Machine-learning estimates for materials that may not exist.

Compound	Symmetry	System	Functional	Remark	(0/−1) level relative to the valence band maximum [eV]
BaY2Si2O7F2	P-1	Ni on Y's site	ML-r²SCAN with HSE06 band edges	further charges may be stable	1.7
Al₁₂As₉PN₂	P1	point defect Mg_Al	ML-DD-RSH-CAM	further charges may be stable	0.3